Surrogate-model predictions

| compound | space group | case | method | remark | result |
|---|---|---|---|---|---|
| SiGe, ordered as zinc blende (the real alloy is random) | - | As on Ge's site next to interstitial F | ML-HSE06 | - | neutral-state association energy 1.57 eV |
| 4H-SiC | - | Ge-on-C substitution immediately neighbouring a single Pd atom replacing C | surrogate HSE06 | - | defect-pair binding energy for Ge_C(0) + Pd_C(+2) → Ge_C–Pd_C(+2) 0.31 eV |
| WSe2 | P63/mmc | interstitial germanium diffusion, bulk 2H, charge 0 | ML-estimated r2SCAN | - | activation energy for migration 1.09 eV |
| wurtzite ZnO | P63mc | Be atom at an interstitial site beside Mg replacing a Zn atom | ML-predicted HSE06 | - | equilibrium binding energy at the valence band's top 0.02 eV |
| cubic Sc2O3 | Ia-3 | I at a site normally held by O as a nearest neighbour of Ga occupying one Sc site | surrogate HSE06 | - | binding energy (positive if they attract) (Ga_Sc(0) + I_O(+1) → Ga_Sc–I_O(+1)) 1.06 eV |
| bixbyite In2O3 | Ia-3 | nearest-neighbour configuration of one Te atom in place of a host O atom and Sn occupying one In site | ML-HSE06 | - | energy gain upon Sn_In(+1) + Te_O(0) → Sn_In–Te_O(+1) 0.07 eV |
| quartz (SiO2) | P3221 | Ge_Si substitution paired with interstitial copper | surrogate HSE06 | shallow levels aren't counted | (+2/+1) level measured from the valence band maximum 1.32 eV |
| rhombohedral LaAlO3 | R-3c | complex of an O atom occupying a La site and a Fe_i interstitial | estimated HSE06 | shallow levels aren't counted | transition level above valence band (+3/+2) 1.7 eV |
| BeO | P63mc | interstitial bromine diffusion, wurtzite, charge -1 | ML-HSE06 | - | migration barrier 1.96 eV |
| monoclinic ZrO2 | - | Sb on the Zr site paired with a Mn atom at an interstitial site | ML-predicted HSE06 | - | binding energy (positive if they attract) (between neutral defects) 0.96 eV |
| GeO2 | P42/mnm | diffusing Pd interstitials [+2], rutile | ML-r2SCAN | - | migration barrier 0.9 eV |
| diamond cubic Si | Fd-3m | interstitial Na next to interstitial vanadium (V, which isn't a vacancy) | surrogate HSE06 | - | complex binding energy (positive if bound) for E$_{F}$ at the CBM 0.57 eV |